Output of a DFT surrogate for real and hypothetical materials.

junction between Mg0.3125Hg0.6875Se and InP0.3125As0.6875, strained to InP (001) by ML-HSE06 + spin-orbit coupling (remark: this method failed a lab check) => conduction band offset ΔEc (positive if lower in the first layer) 0.36 eV
junction between AlAs and Al0.3125In0.6875P, strained to In0.125Ga0.875As (001) by ML-HSE06 + spin-orbit coupling (remark: this method failed a lab check) => conduction band offset ΔEc (positive if lower in the first layer) 0.13 eV
junction between Ga0.5In0.5As and InAs, strained to GaSb (110) by ML-HSE06 + spin-orbit coupling (remark: this method failed a lab check) => conduction band offset ΔEc (positive if lower in the first layer) 0.09 eV
ZnS0.3125Te0.6875/Al0.4375Ga0.5625As0.625P0.375 on In0.625Al0.375As(001) by ML-HSE06 + spin-orbit coupling (remark: this method failed a lab check) => conduction band offset ΔEc (positive if lower in the first layer) -0.25 eV
In0.1875Ga0.8125P/Al0.9375Ga0.0625As on GaAs(001) by ML-HSE06 + spin-orbit coupling (remark: this method failed a lab check) => conduction band offset ΔEc (positive if lower in the first layer) -0.06 eV
Al0.375Ga0.625As0.5625Sb0.4375/In0.0625Al0.625Ga0.3125Sb on InP(001) by ML-HSE06 + spin-orbit coupling (remark: this method failed a lab check) => conduction band offset ΔEc (positive if lower in the first layer) 0.10 eV
Si0.28125Ge0.71875/Sn on Ge(110) by ML-HSE06 + spin-orbit coupling (remark: this method failed a lab check) => conduction band offset ΔEc (positive if lower in the first layer) -0.15 eV
Al0.0625Ga0.9375As0.3125P0.6875/Ge0.875Sn0.125 on GaAs(001) by ML-HSE06 + spin-orbit coupling (remark: this method failed a lab check) => conduction band offset ΔEc (positive if lower in the first layer) -0.24 eV
junction between In0.1875Al0.1875Ga0.625As0.5Sb0.5 and AlSb0.8125As0.1875, strained to InP (001) by ML-HSE06 + spin-orbit coupling (remark: this method failed a lab check) => conduction band offset ΔEc (positive if lower in the first layer) 0.27 eV
junction between Cd0.9375Zn0.0625Te and CdTe, strained to CdTe (001) by ML-HSE06 + spin-orbit coupling (remark: this method failed a lab check) => conduction band offset ΔEc (positive if lower in the first layer) -0.01 eV
junction between Si and AlSb0.5625As0.4375, strained to InP (001) by ML-HSE06 + spin-orbit coupling (remark: this method failed a lab check) => conduction band offset ΔEc (positive if lower in the first layer) 0.93 eV
junction between AlP and Cd0.9375Hg0.0625Se, strained to InP (001) by ML-HSE06 + spin-orbit coupling (remark: this method failed a lab check) => conduction band offset ΔEc (positive if lower in the first layer) -0.51 eV